Estimates only: a machine-learned model predicted what each named method would give, and no value below is a calculation or measurement. Some random noise has been added.

For the Cu_i defect at the interface between Pt₃In and Si(110) (remark: an idealized interface), the estimated r²SCAN interface segregation energy is -1.62 eV.
As for Mg on Ge's site next to interstitial Fe in diamond-cubic Ge (Fd-3m), the pairing energy (neutral defects, positive = bound) with estimated HSE06 comes out at 1.8 eV.
[estimated HSE06] The complex binding energy for neutral defects (positive = bound) for a pair made of a substitutional vanadium impurity at the Zn site and a substitutional W impurity at the Zn site in zinc telluride is 0.5 eV.
For reference, the estimated HSE06 binding energy of the complex (energy cost of separating the pair) for neutral defects for the As$_{\mathrm{La}}$–S$_{\mathrm{O}}$ center in A-La$_{2}$O$_{3}$ is about -0.2 eV.
If estimated HSE06 is used for the S2V complex in silicon with an interstitial Na atom attached, the resulting capture energy (drop in energy on adding one neutral interstitial to the neutral cluster) is 2.7 eV.
Estimated r²SCAN | an extra N atom between lattice sites where Hf₀.₆Mg₀.₄O₁.₆ meets Si(001) (remark: an idealized interface; a learned potential made the glass) | segregation energy per dopant atom | -1.6 eV
The table lists the estimated HSE06 interstitial detachment energy (cost of moving the added interstitial far from the cluster, all species neutral) for the defect in diamond cubic Si (Fd-3m) made by adding a single Ag interstitial to the vacancy-dopant cluster Ga4V as 3.40 eV.
Checked the estimated r²SCAN interface segregation energy (referenced to the dopant inside the semiconductor, negative if the best interface site attracts it) for Lu₃Si₅ on Ge(110) with an extra Sc atom between lattice sites at the interface (remark: an idealized interface) and got -1.3 eV.
If estimated r2SCAN+rVV10 is used for an interface holding 0.56 ML of Cr between Ni(111) and Pt-terminated delafossite-structured PtCoO₂(0001) (remark: this method has passed no lab check, and failed one on pairs that react), the resulting relaxed work of separation is about 4.86 J/m^2.
Estimated r²SCAN | interstitial Al at the interface of Ge(001) with an overlayer of Hf₃Rh₅ (relaxed from COD 1523697) (remark: an idealized interface) | segregation energy (energy change on moving the dopant from inside the semiconductor to its most stable interface site) | about -2.8 eV
Turning to Sb(0001) on Mo-terminated cubic perovskite-structured SrMoO₃(001) with 1.57 ML of N where the two meet (remark: this method has passed no lab check, and failed one on pairs that react), the estimated r2SCAN+rVV10 relaxed work of separation (cost per unit area of detaching the film, with the impurity on the more favourable face) amounts to about 0.2 J/m^2.
The estimated HSE06 value of the E_bind (neutral defects, positive means attraction) for the yttrium-palladium pair (Y_{Sn}–Pd_{Sn}) in tetragonal SnO is 0.5 eV.
Checked the estimated HSE06 overall cluster binding energy (all species neutral, positive when more stable than the fully separated parts) for a vacancy with three Bi and one N on neighbouring lattice sites in silicon-I and got about 7.40 eV.
Using estimated r²SCAN, we find that the work of separation (relaxed, with the impurity staying on whichever surface gives the lower energy) for Al₃Sc(111) bonded to TiSi₂(111) (C49 type) with F at 2/3 monolayer coverage in between (remark: not checked against measurements) is 0.44 J/m^2.
As for the Zr-B pair (Zr_Mo–B_Mo) in molybdenite (molybdenum disulfide) (No. 194), the E_bind (positive = bound) for neutral pair from neutral constituents with estimated HSE06 comes out at 0.54 eV.
Note that the estimated HSE06 pairing energy (positive if bound) for neutral defects for Mg on Sn's site next to P on Sn's site in alpha-SnO (P4/nmm) is 0.6 eV.
Checked the estimated HSE06 binding energy E_b for neutral defects (energy cost of separating the pair) for a pair made of a hafnium dopant on an indium site and an interstitial manganese atom in CuAu-type In0.5Ga0.5As (ordered alloy phase) and got about 0.86 eV.
